Machine-learning estimates, not calculations

According to ML-estimated r2SCAN+rVV10, Pt(110) (Fm3̄m) on WB(001) (I4₁/amd) has a work of interfacial separation of 4.6 J m⁻².

At the ML-estimated r2SCAN+rVV10 level, Mo₃B₂(201) (P4/mbm) on Cu₃TaTe₄(110) (P4̄3m) (remark: this method failed a lab check: work of separation) shows a work of interfacial separation of 1.4 J m⁻².

According to ML-estimated r2SCAN+rVV10, Ca₄As₂O(001) (I4/mmm) on KH(100) (Fm3̄m) has a work of interfacial separation of 0.5 J m⁻².

At the ML-estimated r2SCAN+rVV10 level, TaMoN(001) (P4/nmm) on LaSb(100) (Fm3̄m) shows a work of interfacial separation of 1.2 J m⁻².

According to ML-estimated r2SCAN+rVV10, Al(001) on LaScO₃(010) (remark: this method failed a lab check: a work of adhesion's change between two substrates) has a work of separation (WoS) of 1.6 J m⁻².

At the ML-estimated r2SCAN+rVV10 level, CdSnP₂(110) (I4̄2d) on AgInS₂(110) (I4̄2d) shows a work of interfacial separation of 1.3 J m⁻².

At the ML-estimated r2SCAN+rVV10 level, Ca(100) (Fm3̄m) on SrO₂(001) (I4/mmm) (remark: this method failed a lab check: work of separation) shows a work of interfacial separation of 6 J m⁻².

At the ML-estimated r2SCAN+rVV10 level, Pm-3m HfIr3(111) on Fm-3m LiBr(110) (remark: this method failed a lab check: work of separation) shows a work of interfacial separation of 0.8 J m⁻².